Estimates, from a fitted model

For each compound: ML-estimated forbidden gap [eV]; ML-estimated thermal conductivity k [W/(m K)]; ML-estimated energy of formation [eV/atom]; ML-estimated Debye θ [K]
Ca$_{0.96}$AgAsPbS$_{2.04}$ | 1.3, 0.60, -0.82, 218
tetragonal SrGe$_{2}$PbO$_{6}$ (space group No. 99) | 3.4, 1.9, -2.12, 366
Eu$_{4}$S$_{3}$O$_{4}$ | 1.8, 3.2, -2.80, 296
Cu0.55Ag0.4GaTe1.9Cs0.1 | 1.2, 1.6, -0.38, 200
NbRbS$_{2}$O$_{7}$ | 3.8, 1.6, -1.98, 283
Al$_{1.99}$Ga$_{0.01}$O$_{3}$ | 8.8, 24, -3.48, 1021
Cs$_{0.96}$Rb$_{0.04}$Pb$_{2}$Cl$_{5}$ | 4.4, 0.39, -1.52, 136
CuI2 | 1.5, 1.5, -0.23, 134
Cu$_{1.9}$Ni$_{0.1}$SbO$_{4}$F | 2.5, 3.4, -1.37, 408
BaZrS$_{0.5}$Se$_{2.5}$ | 1.3, 0.9, -1.93, 229
Cr$_{2}$BaSi$_{4}$S$_{6}$ | 1.3, 1.2, -0.88, 340
Cu$_{2.06}$Zn$_{0.52}$Cd$_{0.5}$Ge$_{0.57}$Si$_{0.41}$Se$_{4}$ | 1.5, 1.3, -0.45, 249
Ca2Ni0.7Zn0.3TeO6 | 3.8, 2.5, -2.29, 487
GaInK$_{2}$Te$_{4}$ | 1.6, 0.8, -0.81, 157
TeBa2Se | 3.3, 3.6, -2.18, 185
Ag2FeGe3O8 | 2.4, 2.0, -1.51, 356
Mg1.42Ni0.58SiO4 | 5.1, 4.8, -2.86, 754
CuZnC$_{4}$N$_{3.9}$O$_{0.1}$ | 4.3, 3.4, 0.21, 210
monoclinic LaKGeSe$_{4}$ (space group No. 4) | 2.5, 0.9, -1.35, 177
TeS$_{3}$ | 2.0, 1.6, 0.00, 175
Na$_{2}$Cr$_{4}$Mo$_{3.4}$Sc$_{0.6}$O$_{19}$ | 2.1, 2.2, -2.24, 447
KSmSnSe4 | 1.9, 0.9, -1.30, 165
NiC$_{2}$O$_{2}$ | 2.6, 8, -0.66, 398
LiK3TiSe4 | 2.4, 0.9, -1.41, 172